Surrogate-model predictions

- c-Si, Te on Si's site next to interstitial Co: ML-HSE06 binding energy (positive if they attract) (Te_Si(0) + Co_i(0) → Te_Si–Co_i(0)) 0.45 eV
- monoclinic HfO2, S replacing an O atom paired with Y substituting for Hf: ML-estimated HSE06 binding energy (positive if they attract) (Fermi level at mid-gap) 0.21 eV
- HfZrO4 in Pc, interstitial O immediately neighbouring the Cu-on-Hf substitution, an ordered alloy: estimated HSE06 binding energy (Fermi level at mid-gap) 0.16 eV
- alpha-quartz SiO2 in P3221, Cu on Si's site next to Mg on Si's site: estimated HSE06 binding energy (positive if they attract) (Fermi level at the conduction band's bottom) -3.03 eV
- wurtzite GaN, one C atom in an interstitial position and C at a site normally held by Ga side by side: ML-HSE06 binding energy of the +1 complex 2.98 eV
- 4H-SiC, O_C-Li_i pair: estimated HSE06 binding energy of the pair in charge state +1 1.36 eV
- alpha-Al2O3, empty O lattice site in the first coordination shell of one Be atom in place of a host Al atom: ML-predicted HSE06 fixed-charge binding energy for Be_Al(-1) + v_O(+1) → Be_Al–v_O(0) 1.09 eV
- β-Ga2O3, O vacancy next to a Ga atom at an interstitial site: ML-predicted HSE06 complex binding energy, v_O(0) + Ga_i(+1) + 2 e⁻ → v_O–Ga_i(-1) 1.13 eV
- w-AlN, 1NN complex of the Si_N substitutional defect with the V_N defect: ML-HSE06 binding energy (positive if they attract) (Si_N(0) + v_N(+1) → Si_N–v_N(+1)) 0.85 eV